Values estimated by a neural network for possibly hypothetical materials (not calculations)

When La₂Au₆Sn(0001) in #164 is calculated with ML-DFT (r2SCAN), the surface energy σ is 0.8 J m-2. When TlLu₇Ta₈O₃₂(012) in #2 is calculated with ML-DFT (r2SCAN), the surface energy σ is 1.1 J m-2. When LiPbF₃(011̄2) in #161 is calculated with ML-DFT (r2SCAN), the surface energy σ is 0.4 J m-2. We ran ML-DFT (r2SCAN) on Sn₄SeS₂(101̄4) in #166 and found that its surface energy σ is 0.2 J m-2. When the (010) surface of SrAg2GaAl in Imm2 is calculated with ML-DFT (r2SCAN), the surface energy σ is 0.9 J m-2. We ran ML-r²SCAN+rVV10 on CaHg₂As₂(101̄3) in #164 and found that its surface energy σ is 0.6 J m-2. We ran ML-DFT (r2SCAN) on the (101) surface of MoSrO4 in P-421m and found that its surface energy σ is 0.4 J m-2. When YCo₂GeN(130) in #63 is calculated with ML-DFT-PBEsol, the surface energy σ is 1.6 J m-2. We ran ML-DFT (r2SCAN) on NbRuAu(001) in #51 and found that its surface energy σ is 1.0 J m-2. When Ga₂In₂SiSb₂Te(110) in #5 is calculated with ML-r²SCAN+rVV10, the surface energy σ is 0.7 J m-2. When Mg₂AsBr(103) in #122 is calculated with ML-r²SCAN+rVV10, the surface energy σ is 0.6 J m-2. We ran ML-DFT (r2SCAN) on the (21-31) surface of Cd4PtSn11S16 in R-3 and found that its surface energy σ is 0.3 J m-2.